Crystal	Symmetry	Method	Reflectance at a wavelength of 550 nm [%]
La7In6Sn3BiC3	P2/m	ML-DFT (r2SCAN)	53
S2Zn3In6	P-62m	ML-DFT (r2SCAN)	68
tetragonal Ba$_{3}$TiNb$_{4}$Cu$_{9}$	I$\bar{4}$	ML-DFT (r2SCAN)	51
hexagonal Sr$_{3}$Ti$_{2}$Ge$_{4}$	P6$_{3}$/m	ML-DFT (r2SCAN)	45
RhBe4Ga	F-43m	ML-DFT (r2SCAN)	50
CaPdIrAlP	P4/nmm	ML-DFT (r2SCAN)	48
Fe3CuSi6	R-3m	ML-DFT (r2SCAN)	44
Sr2Sn2Sb3Se	P63mc	ML-r2SCAN+rVV10	43
monoclinic Sr$_{5}$In$_{3}$Sn$_{2}$Ge$_{5}$	P2/m	ML-DFT (r2SCAN)	51
tetragonal RhAg$_{2}$Zn$_{5}$	I4/mmm	ML-DFT (r2SCAN)	55
hexagonal Sc$_{3}$Cu$_{2}$Pd$_{7}$	P6/m	ML-DFT (r2SCAN)	54
YAlGa18Ir4	P6/mmm	ML-DFT (r2SCAN)	60
orthorhombic Hf$_{3}$SbN	Cmcm	ML-DFT (r2SCAN)	50
orthorhombic Sr$_{2}$InSi	Amm2	ML-DFT (r2SCAN)	44
cubic Au$_{3}$ZrTe$_{4}$	P$\bar{4}$3m	ML-r2SCAN+rVV10	36
Sr2Mg	P4/mmm	ML-DFT (r2SCAN)	57
monoclinic Li$_{4}$C$_{4}$Sb	P2$_{1}$/m	ML-DFT (r2SCAN)	27
tetragonal CuMgIrGe$_{2}$	I$\bar{4}$m2	ML-DFT (r2SCAN)	47
orthorhombic KPd$_{3}$O$_{4}$	Cmm2	ML-DFT (r2SCAN)	29
Y3AlSr2	P63/mmc	ML-DFT (r2SCAN)	51
Hf2TiAl	P4/mmm	ML-DFT (r2SCAN)	58
ScFe6Co4Ir7Rh2	Cmcm	ML-DFT (r2SCAN)	62
Cs5Ba5Cu2O16	Im-3m	ML-DFT (r2SCAN)	12
Ti2CoSnGeRh	Cmme	ML-DFT (r2SCAN)	53